# ML estimates

C2/c Bi2Se3O10(11-1) on P63mc ZnS(11-20) was studied in ML-r2SCAN+rVV10 (remark: this method failed a lab check), where its ideal work of separation (W_sep) equals 0.39 J/m2.